formula; space group; case; theory; remark; result
triclinic W3Mo3TaCaC8; P-1, no. 2; (1-10) surface; ML-BEEF-vdW, on RPBE's structures; -; ΔE_ads of H* (DFT, BEEF-vdW) -0.47 eV
largely disordered Ir3La in contact with a-ZrO2; -; -; ML-r2SCAN meta-GGA; a learned potential made the glass; work of separation with slabs frozen at the interface geometry 3.46 J/m²